Estimates for ideal, clean interfaces

ML-r²SCAN+rVV10 predicts that trigonal GST (0001) on top of rhombohedral antimony telluride (0001) has a work of separation of 0.33 J/m². ML-r²SCAN+rVV10 predicts that Fm-3m YB12(111) on R-3m Ti8C5(0001) has a work of separation of 7.99 J/m². ML-r²SCAN+rVV10 predicts that delafossite PtCoO2 (0001) on top of tetragonal RbAgO (110) (remark: this method failed a lab check: work of separation) has a work of separation of 1.58 J/m². ML-r²SCAN+rVV10 gives tetragonal Ba2Nb5O9 (001) on top of NaCl-type neodymium monosulfide (100) a work of separation of 2.03 J/m². ML-r²SCAN+rVV10 predicts that P42/mnm CrO2(100) on I41/amd YPO4(100) (remark: this method failed a lab check: work of separation) has a work of separation of 0.96 J/m². ML-r²SCAN+rVV10 gives cubic LuNiSb (100) on top of cubic calcium sulfide (100) a work of separation of 0.85 J/m². ML-r²SCAN+rVV10 predicts that the sodium (110)/TaN-terminated tantalum nitride (11−21) (ε-TaN structure) interface (remark: this method has passed no lab check, and failed one on pairs that react) has a work of separation of 1.19 J/m². ML-r²SCAN+rVV10 predicts that the cerium (111)/yttrium disilicate (111) (thortveitite structure) interface (remark: this method failed a lab check: a work of adhesion's change between two substrates) has a work of separation of 1.51 J/m².